| Compound | Method | Remark | Result |
|---|---|---|---|
| In0.1875Al0.0625Ga0.75As/In0.4375Ga0.5625As0.8125P0.1875 grown on GaAs(001) | ML-HSE06 with spin–orbit coupling | this method failed a lab check | barrier height for electrons going from In0.1875Al0.0625Ga0.75As to In0.4375Ga0.5625As0.8125P0.1875 -0.11 eV |
| GaAs/Mg0.9375Cd0.0625S grown on In0.375Al0.625As(001) | ML-HSE06 with spin–orbit coupling | this method failed a lab check | barrier height for electrons going from GaAs to Cd0.0625Mg0.9375S 0.69 eV |
| Ge0.6875Si0.3125/In0.125Al0.6875Ga0.1875P grown on GaAs(001) | ML-HSE06 with spin–orbit coupling | this method failed a lab check | barrier height for electrons going from Si0.3125Ge0.6875 to In0.125Al0.6875Ga0.1875P -0.13 eV |
| Ge0.78125Si0.21875/Ge0.75Si0.25 grown on GaAs(001) | ML-HSE06 with spin–orbit coupling | this method failed a lab check | barrier height for electrons going from Si0.21875Ge0.78125 to Si0.25Ge0.75 -0.02 eV |
| Ga0.4375Al0.5625Sb/Al0.5Ga0.5As0.25Sb0.75 grown on GaSb(001) | ML-HSE06 with spin–orbit coupling | this method failed a lab check | barrier height for electrons going from Al0.5625Ga0.4375Sb to Al0.5Ga0.5As0.25Sb0.75 -0.21 eV |
| Zn0.5Mg0.5S0.5Se0.25Te0.25/Ga0.5Al0.5P grown on GaAs0.125P0.875(001) | ML-HSE06 with spin–orbit coupling | this method failed a lab check | barrier height for electrons going from Zn0.5Mg0.5S0.5Se0.25Te0.25 to Al0.5Ga0.5P -0.10 eV |
| Al0.125Ga0.875As0.625Sb0.375/Al0.8125In0.1875As grown on InAs(110) | ML-HSE06 with spin–orbit coupling | this method failed a lab check | barrier height for electrons going from Al0.125Ga0.875As0.625Sb0.375 to In0.1875Al0.8125As 0.46 eV |
| Al0.0625In0.9375As/In0.75Ga0.25As0.875P0.125 grown on InP(110) | ML-HSE06 with spin–orbit coupling | this method failed a lab check | barrier height for electrons going from In0.9375Al0.0625As to In0.75Ga0.25As0.875P0.125 -0.01 eV |